Output of a DFT surrogate for known or invented materials (not first-principles results):

Compound; Space group; Functional; Result
PSeBr; Pnma; ML-r2SCAN+rVV10 shifted to the HSE06 gap; RI at 589 nm 3.48
KCaCeBr6; P-1; ML-r2SCAN+U+rVV10 shifted to the HSE06 gap; absorption coefficient at 589 nm from direct transitions 0.0 per μm
tetragonal GaIn₈Mo₂; P4/mmm; ML-r²SCAN; cohesive energy (E_coh) 3.04 eV/atom
YBi2F11; P-43m; ML-r²SCAN; imaginary part of the dielectric constant due to interband transitions at 1 eV 0.82